Compound, Symmetry, Case, Theory, Remark, Result
Al5Ni3La2, "Ibam, orthorhombic", -, ML-r²SCAN, -, interband ε2 (1 eV) 33.9
Ga2Cr3TaSi2, "P3m1, trigonal", -, ML-r²SCAN, -, resistivity times mean free path along worst axis 73 ×10⁻¹⁶ Ω m²
Be2Zn3O5, "Imm2, orthorhombic", -, ML-r2SCAN shifted to the HSE06 gap, -, birefringence at 589 nm 0.0243
AgAlGe3O8, "Pmmn, orthorhombic", -, ML-r²SCAN, -, elastic constant (C44) 25.6 GPa
Cr2MoSi6, "P6/mmm, hexagonal", -, ML-r²SCAN, -, elastic constant (C44) 158.6 GPa
RuPdCoZn3Zr4, "R3m, rhombohedral", -, ML-r²SCAN, -, interband ε2 (3 eV) 16.9
SrCa3Pd4O11, P3, -, ML-r²SCAN, -, hole density of states mass 8.1 m_e
Co2YSmB2, "P4/nmm, tetragonal", -, ML-r2SCAN+rVV10, -, resistivity times mean free path along worst axis 25.4 ×10⁻¹⁶ Ω m²
IrSc3Y3Te2, "P-62m, hexagonal", -, ML-r²SCAN, -, lowest plasma frequency 1.54 eV
BeMgB14, "Imma, orthorhombic", -, ML-r2SCAN shifted to the HSE06 gap, -, predicted onset above band gap 0.765 eV
Cu3Ga3TaSi2O14, P321, -, ML-HSE, -, refractive index 1.82
ordered ReTe0.75SeS0.25, "R-3, rhombohedral", -, ML-HSE, -, predicted least direct gap 1.01 eV
Ni3BiN, I4/mmm, -, ML-r2SCAN+rVV10, -, largest atomic moment 0.245 μB
CuPd6Sc12, "Im-3, cubic", -, ML-r²SCAN, "probably metallic, and in good metals electrons carry most of the heat", minimum lattice thermal conductivity 0.684 W/(m K)
CdSnAsP, Cc, -, ML-r²SCAN, -, mean phonon frequency 170 cm-1
MnSbS(111) slab, "P213, cubic", from the bulk band edges, ML-r²SCAN, -, electron affinity 4.37 eV
Ga2Be3S6, "R3, rhombohedral", -, ML-r²SCAN, -, electron density of states mass 0.72 m_e
In2ZrSc, "P4/mmm, tetragonal", -, ML-r²SCAN, -, reflectance (633 nm) 46.2 %
ZnGeN2(100) covered by TaIr3(100), -, -, ML-r2SCAN+rVV10 with HSE06 band edges, this method failed a lab check, hole barrier 1.98 eV
AlAs/InAlP (In content 68.75%) grown on Ge(110), -, -, ML-HSE06+SOC, -, predicted first layer's gap 1.93 eV
Zn4HfY, "Immm, orthorhombic", -, ML-r²SCAN, -, daylight through a 10 nm film 39.2 %
Rh5MnMg4, "P4/mmm, tetragonal", -, ML-r²SCAN, "probably metallic, and in good metals electrons carry most of the heat", minimum lattice thermal conductivity 1.08 W/(m K)
Ga2Cs2As2O7, "Imm2, orthorhombic", -, ML-r²SCAN, -, vibrational free energy (50 K) 57.4 meV/atom
BeGa2S2, I41/amd, -, ML-r²SCAN, -, cohesive energy 3.75 eV/atom